Surrogate-model predictions

When Be(0001) on LaScO3(010) (orthorhombic perovskite structure) is calculated with ML-r2SCAN+rVV10 (remark: this method failed a lab check: a work of adhesion's change between two substrates), the work of separation (WoS) is 0.94 J/m^2.

We ran ML-r2SCAN+rVV10 on cubic vanadium nitride (100) on a cubic sodium bromide (100) substrate (remark: this method failed a lab check: work of separation) and found that its work of interfacial separation is 0.4 J/m^2.

We ran ML-r2SCAN+rVV10 on orthorhombic Bi2TeO6(010) on an orthorhombic strontium bismuth tantalate (100) substrate and found that its work of interfacial separation is 2.52 J/m^2.

When tetragonal titanium diantimonide (101) on an orthorhombic silicon disulfide (010) substrate is calculated with ML-r2SCAN+rVV10 (remark: this method failed a lab check: work of separation), the work of interfacial separation is 0.32 J/m^2.